Ca₂AlSbO₆ (2 1 1̄) surface (space group P2₁/c, #14) by ML-r2SCAN+U -> γ_surf 1.6 J/m²